Machine-learning estimates, not calculations

| crystal | method | remark | work of separation per unit area [J m-2] |
|---|---|---|---|
| Im-3m Mo(110) on Pm-3m ScPt(110) | surrogate r²SCAN+rVV10 | - | 3.49 |
| CrB (010)/ZrRh$_3$ (100) interface | surrogate r²SCAN+rVV10 | - | 4.79 |
| Cu$_3$Au (111)/Mo$_2$C (010) interface | surrogate r²SCAN+rVV10 | - | 3.63 |
| P63/mmc Ti3SiC2(0001) on Pnnm CuSe2(010) | surrogate r²SCAN+rVV10 | - | 4.08 |
| HoRh (110)/ZrIr$_3$ (111) interface | surrogate r²SCAN+rVV10 | - | 3.79 |
| K$_3$P (10-10)/trigonal SiO$_2$ (10-10) interface | surrogate r²SCAN+rVV10 | - | 1.72 |
| ZrN (100)/InGaSb$_2$ (001) [zincblende (100)] interface | surrogate r²SCAN+rVV10 | this method failed a lab check: work of separation | 1.39 |
| IrGe (101)/Nb$_2$B$_3$ (010) interface | surrogate r²SCAN+rVV10 | - | 4.26 |
| CaCN$_2$ (01-12)/ZnSnF$_6$ (01-12) interface | surrogate r²SCAN+rVV10 | - | 0.74 |
| TaSi$_2$ (10-11)/Mo$_2$C (010) interface | surrogate r²SCAN+rVV10 | - | 4.16 |
| Pnnm PtGe2(110) on Pa-3 RuTe2(100) | surrogate r²SCAN+rVV10 | this method failed a lab check: work of separation | 1.25 |
| Fm-3m CsH(100) on F-43m CdSe(100) | surrogate r²SCAN+rVV10 | - | 0.73 |
| Ta$_2$C (01-11)/TiO$_2$ (100) [P4$_2$/mnm] interface | surrogate r²SCAN+rVV10 | this method failed a lab check: work of separation | 1.9 |
| Fm-3m VN(100) on Fm-3m ZrN(100) | surrogate r²SCAN+rVV10 | - | 1.82 |
| Mo (110)/ZrRu (100) interface | surrogate r²SCAN+rVV10 | - | 4.98 |
| P6/mmm NbB2(11-20) on Pnma Cr3C(001) | surrogate r²SCAN+rVV10 | - | 5.88 |
| SmRh (111)/KAgO (101) interface | surrogate r²SCAN+rVV10 | this method failed a lab check: work of separation | 1.37 |
| P21212 Pd7Se4(110) on I-42d MgSiAs2(110) | surrogate r²SCAN+rVV10 | this method failed a lab check: work of separation | 1.64 |
| VIr$_3$ (100)/Ti$_2$GaN (0001) interface | surrogate r²SCAN+rVV10 | - | 6.7 |
| Zr$_5$Si$_3$ (10-10)/PdTe (10-10) interface | surrogate r²SCAN+rVV10 | - | 2.69 |
| Sc$_3$InN (100)/Al$_4$C$_3$ (0001) interface | surrogate r²SCAN+rVV10 | this method failed a lab check: work of separation | 1.51 |
| Pm-3m MgPd(110) on P63/mmc WS2(0001) | surrogate r²SCAN+rVV10 | this method failed a lab check: work of separation | 0.77 |
| ZrGe (001)/MgTe$_2$O$_5$ (010) interface | surrogate r²SCAN+rVV10 | this method failed a lab check: work of separation | 1.08 |
| Pm-3m ScAl3(110) on Ibam SiSe2(010) | surrogate r²SCAN+rVV10 | this method failed a lab check: work of separation | 0.58 |
| PrHg (110)/GdNbO$_4$ (010) interface | surrogate r²SCAN+rVV10 | this method failed a lab check: work of separation | 1.14 |
| LaCuO$_3$ (01-12)/Bi$_2$MoO$_6$ (110) interface | surrogate r²SCAN+rVV10 | this method failed a lab check: work of separation | 1.11 |
| NiTiO$_3$ (10-11)/ZnO (10-10) interface | surrogate r²SCAN+rVV10 | - | 1.53 |
| BaBiO$_3$ (111)/LiI (110) interface | surrogate r²SCAN+rVV10 | - | 0.74 |
| NaN$_3$ (01-12)/BaTe (100) interface | surrogate r²SCAN+rVV10 | - | 0.37 |
| Pm-3m HfRu(110) on P-4m2 HgCdTe2(100) [zincblende (110)] | surrogate r²SCAN+rVV10 | this method failed a lab check: work of separation | 2.05 |
| I4/mcm Ir3Si(101) on P63/mmc Mg(0001) | surrogate r²SCAN+rVV10 | - | 3.53 |
| MoP (10-11)/CoPt (101) interface | surrogate r²SCAN+rVV10 | - | 3.62 |